Machine-learning estimates, not calculations

| crystal | theory | remark | result |
|---|---|---|---|
| cubic YPt3 (110) deposited on cubic Pd3Sn (111) | estimated r²SCAN+rVV10 | - | interface separation energy 3.3 J m⁻² |
| hexagonal NiAs (10-11) deposited on orthorhombic SiSe2 (110) | estimated r²SCAN+rVV10 | this method failed a lab check: work of separation | interface separation energy 0.7 J m⁻² |
| orthorhombic Ru5Si3 (010) deposited on tetragonal BaTiO3 (100) | estimated r²SCAN+rVV10 | this method failed a lab check: work of separation | interface separation energy 2 J m⁻² |
| Pm-3m HoRh(110) on P63/mmc Pt2Si3(0001) | estimated r²SCAN+rVV10 | - | interface separation energy 3.3 J m⁻² |
| face-centered cubic Pb (100) deposited on oP10-CrB4 (100) | estimated r²SCAN+rVV10 | - | interface separation energy 2.3 J m⁻² |
| Pa-3 PdSb2(111) on P63/mmc V2GaC(0001) | estimated r²SCAN+rVV10 | - | interface separation energy 3.3 J m⁻² |
| tetragonal TiH2 (112) deposited on D0a Cu3Al (100) | estimated r²SCAN+rVV10 | - | interface separation energy 2.2 J m⁻² |
| Sb (0001) coating on Ta-terminated tungsten carbide-structured TaN (10−12) | estimated r²SCAN+rVV10 | this method has passed no lab check, and failed one on pairs that react | work of interfacial separation per unit area 2.4 J m⁻² |
| tetragonal CuAl2 (110) deposited on tetragonal MoSi2 (101) | estimated r²SCAN+rVV10 | - | interface separation energy 3 J m⁻² |
| hexagonal Sr (10-11) deposited on orthorhombic FeB (001) | estimated r²SCAN+rVV10 | - | interface separation energy 1.9 J m⁻² |
| monoclinic LuTaO4 (11-1) deposited on cubic OsSi (100) | estimated r²SCAN+rVV10 | - | interface separation energy 1.4 J m⁻² |
| trigonal Mg3Nb6O11 (0001) deposited on 4H SiC (10-10) | estimated r²SCAN+rVV10 | - | interface separation energy 2.2 J m⁻² |
| hexagonal MoC (11-20) deposited on tetragonal Sn (100) | estimated r²SCAN+rVV10 | - | interface separation energy 2.5 J m⁻² |
| CdI2-type PdTe2 (0001) deposited on tetragonal AgLaOS (001) | estimated r²SCAN+rVV10 | this method failed a lab check: work of separation | interface separation energy 1 J m⁻² |
| cubic Nb3Pt (110) deposited on orthorhombic BeSiN2 (010) | estimated r²SCAN+rVV10 | this method failed a lab check: work of separation | interface separation energy 3.1 J m⁻² |
| pyrochlore Bi2Ru2O7 (110) deposited on orthorhombic Sr2SnS4 (100) | estimated r²SCAN+rVV10 | this method failed a lab check: work of separation | interface separation energy 1 J m⁻² |
| Pm-3m ScRh3(110) on Pnma MoO3(100) | estimated r²SCAN+rVV10 | this method failed a lab check: work of separation | interface separation energy 2.2 J m⁻² |
| P42/nmc HfO2(100) on R-3c Ga2O3(01-12) | estimated r²SCAN+rVV10 | - | interface separation energy 2.1 J m⁻² |
| CsCl-type TbMg (110) deposited on fcc Cu (111) | estimated r²SCAN+rVV10 | - | interface separation energy 2.7 J m⁻² |
| hexagonal SrPd5 (0001) deposited on orthorhombic Si2N2O (110) | estimated r²SCAN+rVV10 | this method failed a lab check: work of separation | interface separation energy 2.1 J m⁻² |
| tetragonal VNi3 (112) deposited on cubic ScS (100) | estimated r²SCAN+rVV10 | - | interface separation energy 2.2 J m⁻² |
| antifluorite Rh2P (111) deposited on β-Co (110) | estimated r²SCAN+rVV10 | - | interface separation energy 3.8 J m⁻² |
| D0a Cu3Al (001) deposited on cubic MgAu (110) | estimated r²SCAN+rVV10 | - | interface separation energy 2.3 J m⁻² |
| face-centered cubic Pd (100) deposited on SnSe (100) [Pnma] | estimated r²SCAN+rVV10 | this method failed a lab check: work of separation | interface separation energy 2 J m⁻² |